Surrogate-model predictions

[ML-predicted r2SCAN+rVV10] R-3m RbNdS2(10-14) on Fm-3m Li2O(111): separation work = 0.4 J/m2
[ML-predicted r2SCAN+rVV10] Sr4P2O (001) grown on Ba2PCl (10-14): separation work = 1.01 J/m2